Surrogate-model predictions for materials that may not exist (not calculations).

ML-HSE06 with spin–orbit coupling run on GaN/In0.0625Al0.75Ga0.1875N on AlN(0001) (remark: this method failed a lab check) finished: conduction-band offset (second layer minus the first layer) = 0.67 eV
ML-HSE06 with spin–orbit coupling run on In0.1875Al0.125Ga0.6875N/AlxGa1−xN (x = 0.375) heterojunction, (0001) orientation, at the in-plane lattice constant of GaN (remark: this method failed a lab check) finished: conduction-band offset (second layer minus the first layer) = 0.81 eV
ML-HSE06 with spin–orbit coupling run on Ge/Si1−xGex (x = 0.96875) heterojunction, (001) orientation, at the in-plane lattice constant of AlP (remark: this method failed a lab check) finished: conduction-band offset (second layer minus the first layer) = -0.04 eV
ML-HSE06 with spin–orbit coupling run on AlxGa1−xP (x = 0.3125)/GaAs1−xPx (x = 0.125) heterojunction, (001) orientation, at the in-plane lattice constant of GaAs (remark: this method failed a lab check) finished: conduction-band offset (second layer minus the first layer) = 0.11 eV
ML-HSE06 with spin–orbit coupling run on GaAs1−xPx (x = 0.1875)/AlxGa1−xAs (x = 0.5625) heterojunction, (001) orientation, at the in-plane lattice constant of GaAs (remark: this method failed a lab check) finished: conduction-band offset (second layer minus the first layer) = 0.22 eV
ML-HSE06 with spin–orbit coupling run on InxAl1−xP (x = 0.6875)/In0.3125Ga0.6875As0.9375P0.0625 heterojunction, (001) orientation, at the in-plane lattice constant of GaAs (remark: this method failed a lab check) finished: conduction-band offset (second layer minus the first layer) = -0.54 eV
ML-HSE06 with spin–orbit coupling run on In0.0625Al0.9375As0.6875P0.3125/Si1−xGex (x = 0.78125) heterojunction, (001) orientation, at the in-plane lattice constant of Si0.875Ge0.125 (remark: this method failed a lab check) finished: conduction-band offset (second layer minus the first layer) = 0.22 eV
ML-HSE06 with spin–orbit coupling run on AlxGa1−xSb (x = 0.625)/ZnxCd1−xTe (x = 0.9375) heterojunction, (001) orientation, at the in-plane lattice constant of In0.375Ga0.625Sb (remark: this method failed a lab check) finished: conduction-band offset (second layer minus the first layer) = 0.07 eV